Neither calculated nor measured, every value below is a machine-learned model's estimate of what the named method would find. Some random noise has been added.

[ML-HSE06] The binding energy for a pair of adjacent defects in germanium comprising the Zn interstitial and one H atom in an interstitial position (remark: all defects neutral) is about 1.2 eV.
What does ML-HSE06 give for the binding energy (cost of moving the two defects far apart, all species neutral) of one C atom in place of a host Si atom next to Re on the Si sublattice in Si (Fd-3m)? about 0.8 eV.
With exchange and correlation described by ML-HSE06, the binding energy (neutral pair relative to its separate neutral parts, positive if bound) for ZnTe (F-43m) containing the Na interstitial and Cu at a site normally held by Zn as nearest neighbours is 2.2 eV.
As for the Sn(100)-on-TaN(10-10) (tungsten carbide structure) interface carrying an amount of C equivalent to 1.25 ML (remark: not checked against measurements), the separation energy per unit area (after relaxation, impurity kept on the side that minimizes the energy) with ML-r2SCAN comes out at 0.2 J/m².
Q: What is the ML-r2SCAN work of separation after relaxation for fluorite-type BaF2(111) coated with Ni(111), with 4.6 atoms of F per square nanometre at the boundary (remark: not checked against measurements)? A: 0.4 J/m2.
ML-r2SCAN | Rh(001) in contact with tetragonal zirconia-type HfO2(101) across an interface containing S at an areal density of 7.4 nm^-2 (remark: not checked against measurements) | relaxed interfacial work of separation | 0.10 J/m2
The ML-r2SCAN value of the segregation energy (minimum dopant energy over interface sites minus its energy within the semiconductor) for the BaGe6/Si(001) interface with the Ta interstitial (remark: an idealized interface) is about -1.2 eV.
Checked the ML-HSE06 binding energy (drop in energy from two distant neutral defects to one neutral pair) for Pd at an interstitial site and a single Mn interstitial on neighbouring sites in GaSb (F-43m) and got 1.4 eV.
For the neutral-pair binding energy of the Sc_i defect paired with interstitial Ni at nearest-neighbour distance in Y2O3 (Ia-3), ML-HSE06 yields 0.9 eV.
With ML-r2SCAN, the segregation energy (negative when the best interface site is more stable than a site inside the semiconductor) for the Mn interstitial at the interface that SiGe(001) forms with CaGe (remark: an idealized interface) is -1.5 eV.
